Estimated by a model fitted to DFT

At the ML-estimated r²SCAN+rVV10 level, trinickel phosphide (100) [I-4]/gold(110) [Fm-3m] shows an interface separation energy of 2.65 J m-2.
According to ML-estimated r²SCAN+rVV10, zinc selenide (110) [F-43m]/antimony selenide (100) [Pnma] has an interface separation energy of 0.29 J m-2.
At the ML-estimated r²SCAN+rVV10 level, R-3m AgScO2(01-12) on Fm-3m SnF3(100) shows an interface separation energy of 0.93 J m-2.
At the ML-estimated r²SCAN+rVV10 level, gold(001) on top of TiAl-terminated Ti3AlN(111) (remark: this method has passed no lab check, and failed one on pairs that react) shows a work of interfacial separation per unit area of 3.83 J m-2.
According to ML-estimated r²SCAN+rVV10, I-42d CuInS2(110) on Pnnm PtO2(010) has an interface separation energy of 1.33 J m-2.
According to ML-estimated r²SCAN+rVV10, CoPt(101) [P4/mmm]/BaPdS2(110) [Cmcm] (remark: this method failed a lab check: work of separation) has an interface separation energy of 1.44 J m-2.
At the ML-estimated r²SCAN+rVV10 level, Pm(0001) [P6_3/mmc]/neodymium monoselenide (100) [Fm-3m] shows an interface separation energy of 1.47 J m-2.
At the ML-estimated r²SCAN+rVV10 level, tungsten diselenide (0001) [P6_3/mmc]/barium titanate (11-20) [R3m] shows an interface separation energy of 0.34 J m-2.
At the ML-estimated r²SCAN+rVV10 level, hafnium pentatelluride (010) [Cmcm]/PtSn(10-11) [P6_3/mmc] shows an interface separation energy of 1.01 J m-2.
At the ML-estimated r²SCAN+rVV10 level, yttrium fluoride (010) [Pnma]/lanthanum hafnate (110) [Fd-3m] shows an interface separation energy of 0.79 J m-2.
At the ML-estimated r²SCAN+rVV10 level, tantalum nitride (100) [Fm-3m]/KErTe2(10-14) [R-3m] (remark: this method failed a lab check: work of separation) shows an interface separation energy of 0.99 J m-2.
At the ML-estimated r²SCAN+rVV10 level, CaCd2P2(10-11) [P-3m1]/sodium oxide (111) [Fm-3m] shows an interface separation energy of 0.47 J m-2.
At the ML-estimated r²SCAN+rVV10 level, hafnium carbide (100) [Fm-3m]/palladium(111) [Fm-3m] shows an interface separation energy of 3.31 J m-2.
At the ML-estimated r²SCAN+rVV10 level, TiRu(100) [Pm-3m]/rhodium silicide (100) [P2_13] shows an interface separation energy of 4.01 J m-2.
According to ML-estimated r²SCAN+rVV10, lithium(110) on top of ZrO2-terminated barium zirconate (001) (remark: this method failed a lab check: a work of adhesion's change between two substrates) has a work of interfacial separation per unit area of 1.06 J m-2.
At the ML-estimated r²SCAN+rVV10 level, Nb4N5(100) [I4/m]/chromium dioxide (100) [P4_2/mnm] shows an interface separation energy of 2.42 J m-2.